Estimates for ideal, clean interfaces

Task: estimate the ML-r2SCAN+rVV10 result for the In4Te3(010)/Na3OCl(100) interface.
Answer: work of separation W_sep 0.4 J m-2

Q: What does ML-r2SCAN+rVV10 give for I4/mcm Fe2B(211) on I4/mmm Sm2O2Te(101) (remark: this method failed a lab check: work of separation)?
A: The work of separation W_sep is 1.5 J m-2.